Estimates for ideal, clean interfaces

PbTe (110) grown on CaTe (100); ML-r2SCAN+rVV10; work of separation 0.48 J/m²
ThIr₅ (10-10) grown on Cu (100); ML-r2SCAN+rVV10; work of separation 3.77 J/m²
SrSn (010) grown on ferroelectric orthorhombic HfO₂ (110); ML-r2SCAN+rVV10 (remark: this method failed a lab check: work of separation); work of separation 1.55 J/m²
Li₂Te (111) grown on BeTe (110); ML-r2SCAN+rVV10; work of separation 0.27 J/m²